Learned estimates of DFT results for materials that may not exist

According to ML-r2SCAN+rVV10, non-crystalline Zr-La-Y-Hf-O (cation ratio Zr:La:Y:Hf = 45:27:20:8) (remark: a learned potential made the glass) has an E_form of -3.75 eV/atom. At the ML-r2SCANh level, cubic Zn7Na16AlO32 (P-43m) shows an estimated bandgap energy of 0.80 eV. According to ML-DFT-r2SCAN, tetragonal URh2B2C (I4/mmm) has an estimated bandgap energy of 0.00 eV. At the ML-r2SCAN+U level, rhombohedral Cu2Ta4O11 (R-3) (300 K) shows an isotopically pure lattice thermal conductivity of 1.39 W/(m K). According to ML-r2SCANh, orthorhombic Ca2LuInTe4 (Cmmm) has an estimated bandgap energy of 1.08 eV. At the ML-r2SCAN+rVV10 level, CoSi(110) on a WSi2(101) substrate (remark: this method failed a lab check) shows an ideal work of separation of 3.16 J m-2. At the ML-DFT-r2SCAN level, orthorhombic Ni2Hf7O12 (Pmma) shows a shear modulus of elasticity of 91 GPa. According to ML-DFT-HSE06, tetragonal Bi2ZrO5 (P-4) has an electronic dielectric constant of 5.23. According to ML-DFT-r2SCAN, a crystalline HfTcC2/amorphous Al2O3 gate stack, with 7 O/nm² at the interface (remark: a learned potential made the glass; this method failed a lab check) has an effective metal work function of 4.48 eV. At the ML-DFT-r2SCAN level, monoclinic CaZrGeO5 (10-1) (C2/c) shows an IP of 6.72 eV. At the ML-DFT-r2SCAN level, tetragonal Sc2HfN3 (001) (I4/mmm) shows a WF of 1.76 eV. According to ML-DFT-r2SCAN, monoclinic Pr7Hf8Co7C21 (Cc) has a bulk modulus B0 of 174 GPa. According to ML-r2SCAN+rVV10 with HSE06 band edges, Cmcm Hf3AlN(021) on R-3m KLuS2(0001) (remark: this method failed a lab check) has a Schottky barrier height for electrons of 3.03 eV. According to ML-r2SCAN+rVV10 with HSE06 band edges, the LaZn5(0001)/K2Pt(111) interface (remark: this method failed a lab check) has a Schottky barrier height for electrons of 0.17 eV. According to ML-r2SCAN+rVV10 with HSE06 band edges, R-3m GeSb2Te4(0001) on Fm-3m CaO(100) has a hole barrier from GeSb2Te4 into CaO of 0.97 eV. At the ML-r2SCAN+rVV10 level, Br and N on each other's sites in Cu3Ge2Sb6H18Br7N21 (P21/c) (charge: 0) shows a site-exchange energy for two neighboring atoms of 3.11 eV. According to ML-r2SCAN+rVV10 with HSE06 band edges, the Ti(10-10)/Te(10-10) interface, lattice match 2 (remark: this method failed a lab check) has a Schottky barrier height for electrons of 0.34 eV. At the ML-r2SCAN+rVV10 level, Na3FeN2 (Ibam) shows an effective mass of holes of 3.4 mₑ. According to ML-DFT-r2SCAN, tetragonal Ta4Nb4NiBeB2 (P4/nbm) has an estimated bandgap energy of 0.00 eV. At the ML-r2SCAN with HSE06 band edges level, Li_Mg in orthorhombic Mg3Mo3Se11S (Pnna) (at the chemical potential limit most favorable to the defect) (remark: further charges may be stable) shows a ΔHf (EF = E_VBM + Eg/2) of 0.16 eV. At the ML-DFT-r2SCAN level, tetragonal Ba6Na4Pu2FeO13 (P-4m2) shows a conduction-band effective mass of 17.7 mₑ. According to ML-DFT-r2SCAN, monoclinic NbCrCo2Ir9Rh5 (001) (Pm) has a WF of 5.09 eV. At the ML-r2SCAN+rVV10 level, non-crystalline zirconium-silicon-carbon-nitrogen (8 at.% Zr, 18 at.% Si, 69 at.% C and 5 at.% N, 2.289 g/cm3) (remark: a learned potential made the glass) shows an elastic modulus (E) of 184 GPa. At the ML model of a dielectric-dependent hybrid+SOC level, the interface of β-Al0.75In0.5Ga0.75O3 with β-AlInxGa1−xO3 (x = 0.25), (−201) orientation, at the in-plane lattice constant of β-Ga2O3 (remark: this method failed a lab check) shows an electron barrier from β-Al0.75In0.5Ga0.75O3 into β-AlIn0.25Ga0.75O3 of 0.43 eV. According to ML-DFT-r2SCAN, triclinic InGaAg2Se2S2 (P1) has a conduction-band effective mass of 0.151 mₑ. According to ML-r2SCAN+rVV10 with HSE06 band edges, Zn(0001) on B2O3(01−11) has a Schottky barrier height for electrons of 2.88 eV. At the ML-r2SCAN+rVV10 with HSE06 band edges level, monolayer SnSe2 contacted by Al(111) (remark: this method failed a lab check) shows a Schottky barrier height for electrons of 0.43 eV. According to ML-r2SCAN+rVV10, ThSe(100) on a K2Te(111) substrate (remark: this method failed a lab check) has an ideal work of separation of 0.33 J m-2. At the ML model of a dielectric-dependent hybrid+SOC level, the interface of β-(AlxIn1−x)2O3 (x = 0.75) with β-Al1.25In0.25Ga0.5O3, (001) orientation, at the in-plane lattice constant of β-Ga2O3 (remark: this method failed a lab check) shows a hole barrier from β-Al1.5In0.5O3 into β-Al1.25In0.25Ga0.5O3 of -0.05 eV. At the ML-r2SCAN+rVV10 level, monoclinic Rb2AcNpO4 (P2/m) shows a conduction-band effective mass of 0.55 mₑ. At the ML-r2SCAN with HSE06 band edges level, Cl_O in tetragonal K2Na4Be2O5 (P4_2/mnm) (remark: further charges may be stable) shows a (0/-) defect level above the top of the valence band of 4.42 eV. At the ML-DFT-HSE06 level, Li10Be5Si2Ge3S20 (I-4) shows an estimated bandgap energy of 3.91 eV.